Formula	Symmetry	Functional	Result
Ag6SnF12	R-3, No. 148	ML-r2SCAN+rVV10	least unscreened plasma energy over polarisations 0.40 eV
Sr4Ir2Ge3	P-42_1m, No. 113	ML-r²SCAN	interband ε2 (5 eV) 5.76
Al2InTe	P4/mmm, No. 123	ML-r2SCAN+rVV10	permittivity at 633 nm (ε2) 26.8
Co7Ni3	Amm2	ML-r²SCAN	Young's modulus 266 GPa
La2MgRh4Ge3	P-4m2	ML-r²SCAN	hydrostatic bulk modulus 127 GPa
Sc2Fe3Sn4	Fmmm, No. 69	ML-r²SCAN	rms Fermi velocity 3.83 ×10⁵ m/s
V12ZnGe3	Pmmm, No. 47	ML-r²SCAN	largest spin moment within a sphere 0.80 μB
Sc2GaVO6	R3	ML-r²SCAN	hole density of states mass 14.7 m_e
Ca7La28TaFeTe37	Fmm2, No. 42	ML-r2SCAN+rVV10	predicted band gap with spin-orbit coupling 0.01 eV
BaSc6Sn3N2	Cmmm	ML-r²SCAN	interband ε2 (5 eV) 7.79
FeNi3Re4	Pm, No. 6	ML-r²SCAN	hydrostatic bulk modulus 292 GPa
K2SiS3	Imm2, No. 44	ML-r²SCAN	widest phonon gap 96 cm-1